These calculated values have been blurred a little, so none is exact

{"formula": "α-quartz SiO2", "case": "S substituting for O and substitutional C on the O site side by side", "xc": "approximate HSE06", "+1/0 thermodynamic level (from VBM) [eV]": 3.94}
{"formula": "monoclinic ZrO2", "case": "Hf on the Zr sublattice as a nearest neighbour of Ta occupying one Zr site", "xc": "approximate HSE06", "pair binding energy for a Fermi level at the conduction band's bottom [eV]": -0.07}